CaMgO7P2 (P-1), (001)-oriented surface | ML-r2SCAN | surface energy: 0.60 J m-2
AlBaF7Zn (P2/c) | ML-r2SCAN | directionally averaged lattice thermal conductivity κl at 300 K for a monoisotopic composition (Peierls–Boltzmann equation, r2SCAN): 1.66 W/(m K)